Estimated by a model fitted to DFT

According to ML-r2SCAN+rVV10, P42/mnm MoO2(001) on Fm-3m LiCl(100) (remark: this method failed a lab check: work of separation) has an ideal work of separation of 1.23 J m-2.
At the ML-r2SCAN+rVV10 level, the BeO2H2(011)/RbNdSe2(10-11) interface shows an ideal work of separation of 0.44 J m-2.
According to ML-r2SCAN+rVV10, the Fe(110)/Os(0001) interface has an ideal work of separation of 5.81 J m-2.
According to ML-r2SCAN+rVV10, the In(101)/RuB2(110) (ruthenium diboride type) interface (remark: this method has passed no lab check, and failed one on pairs that react) has an ideal work of separation of 1.8 J m-2.